Machine-learning estimates for materials that may not exist (not calculations):

ML-r²SCAN gives Pr2Mg3Hg3Sb6 in P63/mmc an electronic dielectric constant of 18.
ML-HSE gives La$_3$GaCrS$_7$ in No. 173 an electronic dielectric constant of 6.3.
ML-HSE06, on the structure from r²SCAN+U gives CoRh$_2$O$_4$ in No. 141 an electronic dielectric constant of 6.2.
ML-HSE gives GdCu3Fe4O12 in Pna21 an electronic dielectric constant of 7.5.